Rough figures, taken from calculations and perturbed at random

Task: estimate the approximate HSE06 result for the 1NN complex of Mg on the Hf sublattice with the Zr-on-Hf substitution in monoclinic HfO2.
Answer: charge-conserving binding energy for Mg_Hf(-2) + Zr_Hf(0) → Mg_Hf–Zr_Hf(-2) 0.12 eV